compound & symmetry & method & remark & predicted energy gap [eV] \\
\hline
Mo3Se3I & R-3, #148 & ML-HSE06 hybrid DFT & - & 0.00 \\
RbCs2AsO4 & Imm2, #44 & ML-HSE06 hybrid DFT & - & 5.07 \\
Ho2Sb2Te3O3 & P-1, #2 & ML-HSE06 hybrid DFT & 4f levels left out & 0.66 \\
Sn2MgTe2Se & Cm, #8 & ML-HSE06 hybrid DFT & - & 0.73 \\
Hf3Ba9O2 & I-4, #82 & ML-HSE06 hybrid DFT & - & 0.00 \\
V2F9 & P21/c, #14 & ML-HSE06 hybrid DFT & - & 3.38 \\
Pb9P4S15 & R3m, #160 & ML-HSE06 hybrid DFT & - & 2.44 \\
Hg6Cu5TiKS11 & P21, #4 & ML-DD-RSH-CAM with spin-orbit coupling & - & 1.89 \\
ThTe2Br2 & C2/m, #12 & ML-HSE06 hybrid DFT & - & 1.07 \\
KSrBeI5 & C2/c & ML-HSE06 hybrid DFT & - & 4.81 \\
B7PO12 & P-1, #2 & ML-HSE06 hybrid DFT & - & 6.45 \\
PdPa2CuO6 & R3, #146 & ML-HSE06 hybrid DFT & - & 1.57 \\
P2Pd3S6 & P-3m1, #164 & ML-HSE06 hybrid DFT & - & 2.10 \\
Cd3Te2S & Imm2, #44 & ML-G0W0 with spin-orbit coupling & - & 1.48 \\
Gd3MgO & Pnma & ML-HSE06 hybrid DFT & - & 0.00 \\
MgCsSb & Pnma, #62 & ML-HSE06 hybrid DFT & - & 1.50 \\
Co2Ta2Te4CS3 & P-3m1, #164 & ML-HSE06 hybrid DFT & - & 0.00 \\
Bi2Te3 & Pnma & ML-G0W0 with spin-orbit coupling & - & 0.69 \\
KGaS2O8 & C2/m, #12 & ML-HSE06 hybrid DFT & - & 6.83 \\
Cd9Be6Te10S5 & P3m1, #156 & ML-G0W0 with spin-orbit coupling & - & 1.51 \\
PbZrO3 & Amm2 & ML-GW (G0W0 from r2SCAN) & - & 4.07 \\
AsO2 & P21, #4 & an ML model of an optimally tuned hybrid with spin-orbit coupling & - & 5.94 \\
U3Li12Si4 & I-43d, #220 & ML-HSE06 hybrid DFT & - & 0.00 \\
MnLi2SiS4 & Pmmn, #59 & ML-HSE06 hybrid DFT & - & 3.63 \\